Values estimated by a neural network

Calculations on Ta$_\text{Co}$ in CoAl$_{3}$O$_{6}$ (Ia$\bar{3}$, no. 206) with ML-DD-RSH-CAM (remark: further charges may be stable) yield a transition level above valence band (+1/0) of 4.99 eV.